Machine-learning estimates for materials that may not exist (not calculations):

orthorhombic Al12Sc12Y2Zn3 (Pmmm, No. 47) by ML-r2SCAN => average interband ε₂ between 800 and 2500 nm 34.1
triclinic CdCu2MgO10Se2 (P1, No. 1) by ML-r2SCAN => valence-band density-of-states effective mass 8.8 m_e
monoclinic Al2La8Rh (C2/m, No. 12) by ML-r2SCAN => σ_abs/V for a small spherical nanoparticle in water at λ = 700–1350 nm 3.98 μm²/μm³
rhombohedral AgCuNiPt (R3m, No. 160) by ML-r2SCAN => average interband ε₂ between 800 and 2500 nm 41.5
monoclinic BeCrO10Rh5 (P21/c, No. 14) by ML-r²SCAN+U => maximum atomic magnetic moment μ_max 2.45 μ_B
trigonal C5Nb6 (P3112, No. 151) by ML-r2SCAN => B/G 1.51
ErInO3 (P63cm) by ML-r2SCAN => max. polar LO freq. 643 1/cm
orthorhombic Co6Ir2MoO12 (Pnnm, No. 58) by ML-r²SCAN + spin-orbit coupling => r2SCAN Eg w/ SOC 0.49 eV
monoclinic NiO8PdSeZn2Zr (C2/m, No. 12) by ML-r²SCAN+U => phonon free energy Fph(600 K) -52 meV/atom
Sr2Ag2NSb (P-6m2) by ML-r2SCAN => hole eff. mass (ab plane) 0.177 m_e
Y2HfZn3 (P4/mmm) by ML-r2SCAN => DOS at EF with SOC 0.71 per eV per atom
trigonal As2CCr4Ga (P-3m1, No. 164) by ML-r2SCAN => interband contribution to ε2 at 0.75 eV 28.0
tetragonal AgCa2In8 (P4/mmm, No. 123) by ML-r2SCAN => interband contribution to ε2 at 1.25 eV 43.6
orthorhombic GaLiNa2P2 (Cmce, No. 64) by ML-HSE06 => average volume per atom 19.0 Å³ per atom
tetragonal OV8 (P42/mnm, No. 136) by ML-r²SCAN+rVV10 => magnetic moment per atom 0.001 Bohr magnetons per atom
tetragonal O3SnSr (112) surface (I4/mcm, No. 140) by ML-r2SCAN => height of occupied surface states above the valence-band maximum (VBM) 0.428 eV
rhombohedral Al2IrLaSn3Sr2 (R-3m, No. 166) by ML-r2SCAN => N(EF) 0.359 per eV per atom
monoclinic Hf3Si4Y2 (P21/c, No. 14) by ML-r2SCAN => spectral width of the hyperbolic regime 0.000 eV
orthorhombic AlHO2 (100) surface (Pmn21, No. 31) by ML-r2SCAN => height of occupied surface states above the valence-band maximum (VBM) 0.317 eV
trigonal BiGaO6Te (P312, No. 149), Bi-site F by ML-DD-RSH-CAM (remark: further charges may be stable) => E_CBM - E(0/-1) 3.16 eV
cubic AlAs8Tl7 (F-43m, No. 216), T = 300 K by ML-r²SCAN+rVV10 => median heat-carrier speed 1.47 km s⁻¹
Si7InN2 (P4/mmm) by ML-r2SCAN => C33 182 GPa
PbB2O3F2 (P31m) by ML-r2SCAN => magnetic moment per atom 0.000 Bohr magnetons per atom
MgAg(111) on top of TiAl(110) by ML-r²SCAN+rVV10 => interfacial contact potential -0.23 eV